Estimates for ideal, clean interfaces

surrogate r2SCAN+rVV10 predicts that orthorhombic WP2 (010) on top of D0a Cu3Al (001) has an ideal work of separation (W_sep) of 2 J m-2. surrogate r2SCAN+rVV10 gives hexagonal NbB2 (10-11) on top of rutile-type IrO2 (110) an ideal work of separation (W_sep) of 3.02 J m-2. surrogate r2SCAN+rVV10 gives monoclinic Cu6Sn5 (001) on top of tetragonal Sn (110) an ideal work of separation (W_sep) of 1.51 J m-2. surrogate r2SCAN+rVV10 predicts that B2 NdCd (100) on top of trigonal Sm2O2Se (01-11) (remark: this method failed a lab check: work of separation) has an ideal work of separation (W_sep) of 2.08 J m-2. surrogate r2SCAN+rVV10 gives P3121 IrGe4(10-10) on P-3m1 CaCd2P2(10-11) (remark: this method failed a lab check: work of separation) an ideal work of separation (W_sep) of 1.21 J m-2. surrogate r2SCAN+rVV10 gives bct In (110) on top of orthorhombic CaAg (111) an ideal work of separation (W_sep) of 1.49 J m-2. surrogate r2SCAN+rVV10 gives Ni (001) on IrO2 (101) (remark: this method has passed no lab check, and failed one on pairs that react) a separation work of 3.47 J m-2. surrogate r2SCAN+rVV10 gives CrB-type NiB (111) on top of antifluorite Rh2P (100) an ideal work of separation (W_sep) of 4.8 J m-2. surrogate r2SCAN+rVV10 gives hexagonal BaNiO3 (10-10) on top of trigonal SrSb2O6 (11-20) an ideal work of separation (W_sep) of 0.7 J m-2. surrogate r2SCAN+rVV10 predicts that orthorhombic Ba2ZnSb2 (110) on top of γ-KNO3 (11-20) has an ideal work of separation (W_sep) of 0.49 J m-2. surrogate r2SCAN+rVV10 gives Cmc21 WP2(010) on P42/mnm ZnF2(100) (remark: this method failed a lab check: work of separation) an ideal work of separation (W_sep) of 0.3 J m-2. surrogate r2SCAN+rVV10 gives PbFCl-type LaSF (001) on top of orthorhombic Bi2TeO5 (100) an ideal work of separation (W_sep) of 0.49 J m-2. surrogate r2SCAN+rVV10 predicts that face-centered cubic Pd (110) on top of tetragonal Fe2B (101) has an ideal work of separation (W_sep) of 3.71 J m-2. surrogate r2SCAN+rVV10 predicts that orthorhombic Cu2SnTe3 (010) on top of C49 HfGe2 (021) has an ideal work of separation (W_sep) of 0.83 J m-2. surrogate r2SCAN+rVV10 gives face-centered cubic Pd (100) on top of hexagonal YGa2 (10-11) an ideal work of separation (W_sep) of 3.99 J m-2. surrogate r2SCAN+rVV10 predicts that orthorhombic LaGaO3 (110) on top of orthorhombic SnWO4 (010) has an ideal work of separation (W_sep) of 0.93 J m-2.